{"formula": "elemental phosphorus", "sg": "Fm-3m, No. 225", "case": "dilute Ta solute", "xc": "ML-DFT-r2SCAN", "enthalpy of solution from the pure element [eV]": -0.2}